Machine-learning estimates, not calculations

| formula | theory | remark | ideal work of separation (W_sep) [J m-2] |
|---|---|---|---|
| orthorhombic FeB(001)/rhombohedral NaTmS2(10-14) junction | ML-estimated r2SCAN+rVV10 | this method failed a lab check: work of separation | 1.53 |
| orthorhombic OsAs2(010)/cubic GaP(100) junction | ML-estimated r2SCAN+rVV10 | - | 1.63 |